crystal	method	remark	electron barrier height [eV]
C2/m NbSb2(001)/I-42m Cu2CdSiTe4(001) stack	ML-r2SCAN+rVV10 with HSE06 band edges	this method failed a lab check	0.57